Li2Ca5Si4S8 [P21], vacancy on the Ca sublattice (VCa) by ML-DD-RSH-CAM (remark: further charges may be stable) -> (0/-) CTL above the VBM 0.43 eV
β-beryllium oxide, Be-site Co (CoBe) by ML-DFT-HSE06 (remark: further charges may be stable) -> (0/-) CTL above the VBM 6.39 eV
SrLaInO4 (strontium lanthanum indium oxide) [Pca21], O-site N (NO) by ML-DFT-HSE06 (remark: further charges may be stable) -> (0/-) CTL above the VBM 1.76 eV
δ-strontium metasilicate, vacancy on the O sublattice (VO) by ML-DFT-HSE06 (remark: further charges may be stable) -> (0/-) CTL above the VBM 6.39 eV